Estimated by a model fitted to DFT

Crystal  Space group  Case  Theory  Result
HfO2  Pca21  Sc on Hf's site next to interstitial F  estimated HSE06 hybrid DFT  pairing energy (Sc_Hf′ + F_i′ ⇌ (Sc_Hf-F_i)′′, energy cost of separating the pair) 0.03 eV
zinc blende SiGe  F-43m  complex of a Na interstitial and Si-site C, ordered alloy phase  ML-HSE06 hybrid DFT  pairing energy (C_Si^{×} + Na_i^{•} ⇌ (C_Si-Na_i)^{•}, energy cost of separating the pair) -0.07 eV
monoclinic gallia  -  complex of Ga-site Mo and Ga-site In  ML-predicted HSE06 hybrid DFT  pairing energy (In_Ga^{×} + Mo_Ga^{•••} ⇌ (In_Ga-Mo_Ga)^{•••}, energy cost of separating the pair) -0.08 eV
bixbyite indium sesquioxide  Ia-3  complex of a Ni interstitial and In-site Ga  ML-HSE06 hybrid DFT  pairing energy (Ga_In^{×} + Ni_i^{×} ⇌ (Ga_In-Ni_i)^{×}, energy cost of separating the pair) 0.36 eV